ML estimates for materials that may not exist (not first-principles results)

[ML-r²SCAN+rVV10] cubic Ba4Bi3 (I-43d, no. 220): unscreened Drude plasma energy = 1.51 eV
[ML-r2SCAN] tetragonal YMgPdZn2 (P4/mmm, no. 123): unscreened Drude plasma energy = 5.45 eV
[ML-r2SCAN] cubic Ti3BiO (Pm-3m, no. 221): unscreened Drude plasma energy = 3.37 eV
[ML-r2SCAN] monoclinic Pt5Cu4Zn (C2/m, no. 12): unscreened Drude plasma energy = 5.75 eV
[ML-r2SCAN] MnCu4 (I4/m): unscreened Drude plasma energy = 7.16 eV
[ML-r2SCAN] cubic PYCuGa (F-43m, no. 216): unscreened Drude plasma energy = 3.98 eV
[ML-r2SCAN] Pb2YO4 (I41/a): unscreened Drude plasma energy = 2.29 eV
[ML-r2SCAN] Ta2Hf3Al (Cmmm): unscreened Drude plasma energy = 3.72 eV
[ML-r2SCAN] tetragonal NbCu3Li2 (P4/mmm, no. 123): unscreened Drude plasma energy = 5.95 eV
[ML-r2SCAN] tetragonal Pd5InP (P4/mmm, no. 123): unscreened Drude plasma energy = 3.47 eV
[ML-r2SCAN] tetragonal Te2Pd4Cu3Ga (P-4m2, no. 115): unscreened Drude plasma energy = 4.25 eV
[ML-r2SCAN] Ba2Pd4Zn3In (P-4m2): unscreened Drude plasma energy = 4.07 eV
[ML-r2SCAN] Y5Mg14Fe2Sn12Pd15 (P4/nmm): unscreened Drude plasma energy = 3.45 eV
[ML-r2SCAN] orthorhombic Sm3Mg4Ga4 (Immm, no. 71): unscreened Drude plasma energy = 2.76 eV
[ML-r2SCAN] tetragonal Sm2Mg4Ir2Rh4Au (I4/mmm, no. 139): unscreened Drude plasma energy = 3.88 eV
[ML-r2SCAN] orthorhombic Ti2Re5B4 (Fmmm, no. 69): unscreened Drude plasma energy = 3.43 eV
[ML-r2SCAN] trigonal Hf7TiFe16Ag8 (P-3, no. 147): unscreened Drude plasma energy = 2.84 eV
[ML-r2SCAN] hexagonal La4Al2Hg3Pd3 (P63/mmc, no. 194): unscreened Drude plasma energy = 2.60 eV
[ML-r2SCAN] LaYCu3Pd (P63/mmc): unscreened Drude plasma energy = 4.07 eV
[ML-r2SCAN] CaIr2Zn3Ge2 (P3m1): unscreened Drude plasma energy = 5.10 eV
[ML-r2SCAN] tetragonal Mg2Au3ZnPd4 (P-4m2, no. 115): unscreened Drude plasma energy = 5.64 eV
[ML-r2SCAN] trigonal Th3ZrO4 (P3m1, no. 156): unscreened Drude plasma energy = 2.68 eV
[ML-r2SCAN] tetragonal CaIrAl (P42/mmc, no. 131): unscreened Drude plasma energy = 4.25 eV
[ML-r2SCAN] tetragonal BaMgIn6 (P4/mmm, no. 123): unscreened Drude plasma energy = 4.73 eV
[ML-r²SCAN+rVV10] orthorhombic Y4GaAsN (Cmcm, no. 63): unscreened Drude plasma energy = 2.29 eV
[ML-r2SCAN] monoclinic Hf6V2N (C2/m, no. 12): unscreened Drude plasma energy = 2.14 eV
[ML-r2SCAN] orthorhombic Ta3C2 (Fddd, no. 70): unscreened Drude plasma energy = 3.27 eV
[ML-r2SCAN] monoclinic LaYZnF (Cm, no. 8): unscreened Drude plasma energy = 2.42 eV
[ML-r2SCAN] Mg3Pd4Ga4 (Immm): unscreened Drude plasma energy = 5.30 eV
[ML-r2SCAN] tetragonal Sr2Ir4SnLa3 (P-4m2, no. 115): unscreened Drude plasma energy = 2.63 eV
[ML-r2SCAN] cubic AuNiIrIn (F-43m, no. 216): unscreened Drude plasma energy = 4.96 eV
[ML-r2SCAN] tetragonal YRhIr2B (P4/mmm, no. 123): unscreened Drude plasma energy = 3.84 eV